{"formula": "β-Al0.75In0.5Ga0.75O3/β-Al1.25In0.25Ga0.5O3 on β-Al0.75Ga1.25O3(−201)", "xc": "an ML model of a dielectric-dependent hybrid + spin-orbit coupling", "remark": "this method failed a lab check", "conduction band offset E_c(β-Al1.25In0.25Ga0.5O3) − E_c(β-Al0.75In0.5Ga0.75O3) [eV]": 0.6}
{"formula": "Cu(111) deposited on CdP2(100)", "xc": "ML-r2SCAN+rVV10", "remark": "this method failed a lab check", "work of separation (WoS) [J/m2]": 1.5}
{"formula": "amorphous Si10As35Se4S51 (at.%)", "xc": "ML-r2SCAN+D3", "remark": "a learned potential made the glass", "predicted band gap excluding tail states [eV]": 2.2}
{"formula": "AlGaPt(130) surface", "sg": "Cmcm", "xc": "ML-r²SCAN", "surface formation energy [J/m2]": 1.2}